Estimated by a model fitted to DFT

compound & symmetry & system & theory & association energy for F_O^+1 + P_Al^0 → (F_O-P_Al)^+1 (isolated defects minus complex) [eV] \\
\hline
α-Al2O3 & R-3c & F on O's site next to P on Al's site & ML-predicted HSE & 0.68 \\